Estimated by a model fitted to DFT

1. hexagonal Ru(10-10)/hexagonal PrBr3(10-11): estimated r2SCAN+rVV10 (remark: this method failed a lab check: work of separation) work of separation W_sep 0.94 J/m²
2. tetragonal TiAl3(001)/orthorhombic CoAsS(100): estimated r2SCAN+rVV10 (remark: this method failed a lab check: work of separation) work of separation W_sep 2.7 J/m²
3. cubic LiBr(100)/tetragonal ThOS(001): estimated r2SCAN+rVV10 work of separation W_sep 0.81 J/m²
4. cubic LaCd(100)/cubic CaTe(100): estimated r2SCAN+rVV10 (remark: this method failed a lab check: work of separation) work of separation W_sep 0.86 J/m²
5. I41/amd Mg2NF(101) on P-3m1 SrMg2N2(0001): estimated r2SCAN+rVV10 work of separation W_sep 0.92 J/m²
6. cubic NbO(100)/tetragonal Ti4O5(100): estimated r2SCAN+rVV10 work of separation W_sep 3.19 J/m²
7. P4/nmm TaMoN(001) on P6/mmm LaGa2(0001): estimated r2SCAN+rVV10 work of separation W_sep 1.84 J/m²
8. molybdenum disilicide-structured MoSi2(101) with a Hf(0001) overlayer: estimated r2SCAN+rVV10 (remark: this method has passed no lab check, and failed one on pairs that react) work of separation W_sep 4.19 J/m²
9. cubic ZrRu(110)/orthorhombic RuSb2(110): estimated r2SCAN+rVV10 (remark: this method failed a lab check: work of separation) work of separation W_sep 2.99 J/m²
10. R-3m PdCoO2(0001) on I4/mcm Mo5Ge3(100): estimated r2SCAN+rVV10 work of separation W_sep 3.88 J/m²
11. rhombohedral Pt3Te4(0001)/cubic CuBr(111)A: estimated r2SCAN+rVV10 (remark: this method failed a lab check: work of separation) work of separation W_sep 0.64 J/m²
12. hexagonal Zr5Ge3(10-10)/orthorhombic Sr2PdO3(001): estimated r2SCAN+rVV10 (remark: this method failed a lab check: work of separation) work of separation W_sep 2.35 J/m²